{"formula": "a-SiO2/a-HfO2 interface with B–Sc oxide interlayer (cation ratio 75:25)", "xc": "ML-DFT-r2SCAN", "remark": "a learned potential made the glass; this method failed a lab check; the HfO2 is largely crystalline", "threshold voltage shift [V]": -0.187}
{"formula": "a-SiO2/a-HfO2 interface with Be–Tm oxide interlayer (cation ratio 50:50)", "xc": "ML-DFT-r2SCAN", "remark": "a learned potential made the glass; this method failed a lab check; the HfO2 is largely crystalline", "threshold voltage shift [V]": -0.133}
{"formula": "a-SiO2/a-HfO2 interface with Ag–Po oxide interlayer (cation ratio 75:25)", "xc": "ML-DFT-r2SCAN", "remark": "a learned potential made the glass; this method failed a lab check; the HfO2 is largely crystalline", "threshold voltage shift [V]": -0.921}
{"formula": "amorphous SiO2/HfO2 with an oxide layer of 75% Ga and 25% Pr", "xc": "ML-DFT-r2SCAN", "remark": "a learned potential made the glass; this method failed a lab check; the HfO2 is largely crystalline", "threshold voltage shift [V]": -0.135}
{"formula": "a-SiO2/a-HfO2 interface with Th–Ga oxide interlayer (cation ratio 75:25)", "xc": "ML-DFT-r2SCAN", "remark": "a learned potential made the glass; this method failed a lab check; the HfO2 is largely crystalline", "threshold voltage shift [V]": -0.291}
{"formula": "amorphous SiO2/HfO2 with an oxide layer of 75% Ge and 25% Dy", "xc": "ML-DFT-r2SCAN", "remark": "a learned potential made the glass; this method failed a lab check; the HfO2 is largely crystalline", "threshold voltage shift [V]": -0.130}
{"formula": "a-SiO2/a-HfO2 interface with Sc–La oxide interlayer (cation ratio 75:25)", "xc": "ML-DFT-r2SCAN", "remark": "a learned potential made the glass; this method failed a lab check; the HfO2 is largely crystalline", "threshold voltage shift [V]": -0.282}
{"formula": "a-SiO2/a-HfO2 interface with Tc–Hg oxide interlayer (cation ratio 75:25)", "xc": "ML-DFT-r2SCAN", "remark": "a learned potential made the glass; this method failed a lab check; the HfO2 is largely crystalline", "threshold voltage shift [V]": -0.432}
{"formula": "a-SiO2/a-HfO2 interface with B–In oxide interlayer (cation ratio 75:25)", "xc": "ML-DFT-r2SCAN", "remark": "a learned potential made the glass; this method failed a lab check; the HfO2 is largely crystalline", "threshold voltage shift [V]": -0.127}
{"formula": "a-SiO2/a-HfO2 interface with Nb–Rb oxide interlayer (cation ratio 50:50)", "xc": "ML-DFT-r2SCAN", "remark": "a learned potential made the glass; this method failed a lab check; the HfO2 is largely crystalline", "threshold voltage shift [V]": -1.202}
{"formula": "a-SiO2/a-HfO2 interface with In–Sr oxide interlayer (cation ratio 50:50)", "xc": "ML-DFT-r2SCAN", "remark": "a learned potential made the glass; this method failed a lab check; the HfO2 is largely crystalline", "threshold voltage shift [V]": -0.776}
{"formula": "a-SiO2/a-HfO2 interface with Mo–Sn oxide interlayer (cation ratio 75:25)", "xc": "ML-DFT-r2SCAN", "remark": "a learned potential made the glass; this method failed a lab check; the HfO2 is largely crystalline", "threshold voltage shift [V]": -0.230}
{"formula": "amorphous SiO2/HfO2 with an oxide layer of 50% In and 50% Pm", "xc": "ML-DFT-r2SCAN", "remark": "a learned potential made the glass; this method failed a lab check; the HfO2 is largely crystalline", "threshold voltage shift [V]": -0.360}
{"formula": "amorphous SiO2/HfO2 with an oxide layer of 50% B and 50% V", "xc": "ML-DFT-r2SCAN", "remark": "a learned potential made the glass; this method failed a lab check; the HfO2 is largely crystalline", "threshold voltage shift [V]": -0.195}
{"formula": "a-SiO2/a-HfO2 interface with Pr–Mg oxide interlayer (cation ratio 75:25)", "xc": "ML-DFT-r2SCAN", "remark": "a learned potential made the glass; this method failed a lab check; the HfO2 is largely crystalline", "threshold voltage shift [V]": -0.567}
{"formula": "a-SiO2/a-HfO2 interface with Th–Eu oxide interlayer (cation ratio 75:25)", "xc": "ML-DFT-r2SCAN", "remark": "a learned potential made the glass; this method failed a lab check; the HfO2 is largely crystalline", "threshold voltage shift [V]": -0.401}
{"formula": "a-SiO2/a-HfO2 interface with C–Yb oxide interlayer (cation ratio 75:25)", "xc": "ML-DFT-r2SCAN", "remark": "a learned potential made the glass; this method failed a lab check; the HfO2 is largely crystalline", "threshold voltage shift [V]": -0.409}
{"formula": "amorphous SiO2/HfO2 with an oxide layer of Sr, at 10.9×10¹⁴ cations/cm²", "xc": "ML-DFT-r2SCAN", "remark": "a learned potential made the glass; this method failed a lab check; the HfO2 is largely crystalline", "threshold voltage shift [V]": -1.148}
{"formula": "a-SiO2/a-HfO2 interface with Cs–Ti oxide interlayer (cation ratio 75:25)", "xc": "ML-DFT-r2SCAN", "remark": "a learned potential made the glass; this method failed a lab check; the HfO2 is largely crystalline", "threshold voltage shift [V]": -1.722}
{"formula": "a-SiO2/a-HfO2 interface with Ti–Ra oxide interlayer (cation ratio 75:25)", "xc": "ML-DFT-r2SCAN", "remark": "a learned potential made the glass; this method failed a lab check; the HfO2 is largely crystalline", "threshold voltage shift [V]": -0.479}
{"formula": "a-SiO2/a-HfO2 interface with Lu–Mg oxide interlayer (cation ratio 50:50)", "xc": "ML-DFT-r2SCAN", "remark": "a learned potential made the glass; this method failed a lab check; the HfO2 is largely crystalline", "threshold voltage shift [V]": -0.292}
{"formula": "amorphous SiO2/HfO2 with an oxide layer of 50% Hg and 50% Sc", "xc": "ML-DFT-r2SCAN", "remark": "a learned potential made the glass; this method failed a lab check; the HfO2 is largely crystalline", "threshold voltage shift [V]": -0.597}
{"formula": "a-SiO2/a-HfO2 interface with Ba–Cs oxide interlayer (cation ratio 50:50)", "xc": "ML-DFT-r2SCAN", "remark": "a learned potential made the glass; this method failed a lab check; the HfO2 is largely crystalline", "threshold voltage shift [V]": -1.845}
{"formula": "a-SiO2/a-HfO2 interface with Ac–Th oxide interlayer (cation ratio 50:50)", "xc": "ML-DFT-r2SCAN", "remark": "a learned potential made the glass; this method failed a lab check; the HfO2 is largely crystalline", "threshold voltage shift [V]": -0.509}
{"formula": "a-SiO2/a-HfO2 interface with B–Sn oxide interlayer (cation ratio 50:50)", "xc": "ML-DFT-r2SCAN", "remark": "a learned potential made the glass; this method failed a lab check; the HfO2 is largely crystalline", "threshold voltage shift [V]": -0.084}
{"formula": "a-SiO2/a-HfO2 interface with Pb–Sn oxide interlayer (cation ratio 75:25)", "xc": "ML-DFT-r2SCAN", "remark": "a learned potential made the glass; this method failed a lab check; the HfO2 is largely crystalline", "threshold voltage shift [V]": -0.720}
{"formula": "a-SiO2/a-HfO2 interface with Ag–Ge oxide interlayer (cation ratio 50:50)", "xc": "ML-DFT-r2SCAN", "remark": "a learned potential made the glass; this method failed a lab check; the HfO2 is largely crystalline", "threshold voltage shift [V]": -0.710}
{"formula": "a-SiO2/a-HfO2 interface with Ti–U oxide interlayer (cation ratio 75:25)", "xc": "ML-DFT-r2SCAN", "remark": "a learned potential made the glass; this method failed a lab check; the HfO2 is largely crystalline", "threshold voltage shift [V]": -0.181}
{"formula": "a-SiO2/a-HfO2 interface with Ti–La oxide interlayer (cation ratio 75:25)", "xc": "ML-DFT-r2SCAN", "remark": "a learned potential made the glass; this method failed a lab check; the HfO2 is largely crystalline", "threshold voltage shift [V]": -0.219}
{"formula": "a-SiO2/a-HfO2 interface with Na–Ge oxide interlayer (cation ratio 75:25)", "xc": "ML-DFT-r2SCAN", "remark": "a learned potential made the glass; this method failed a lab check; the HfO2 is largely crystalline", "threshold voltage shift [V]": -1.225}
{"formula": "amorphous SiO2/HfO2 with an oxide layer of 50% Ge and 50% Rb, at 3.6×10¹⁴ cations/cm²", "xc": "ML-DFT-r2SCAN", "remark": "a learned potential made the glass; this method failed a lab check; the HfO2 is largely crystalline", "threshold voltage shift [V]": -1.088}
{"formula": "a-SiO2/a-HfO2 (Sm oxide layer)", "xc": "ML-DFT-r2SCAN", "remark": "a learned potential made the glass; this method failed a lab check; the HfO2 is largely crystalline", "threshold voltage shift [V]": -0.492}